Calculated results with some random noise added

When migration of the N_O–Va_O pair in zircon-type HfSiO4 (charge state -1) is calculated with approximate DFT-HSE06 (remark: At the highest saddle the closed shell isn't the lowest electronic state), the migration barrier height along [0 1 0] is 3.94 eV. When interstitial Ru diffusion in cuprite Cu2O (charge state +1, unpaired electrons: 3) is calculated with approximate DFT-r2SCAN (remark: The search reached its limit of time before it had tried every likely hop, so a lower path is likelier than usual; The lowest form's or the saddle's largest moves, in the smaller cell and then in HSE06, add up to over 0.8 Å, so HSE06's value is less sure), the barrier to long-range migration in three dimensions is 0.91 eV.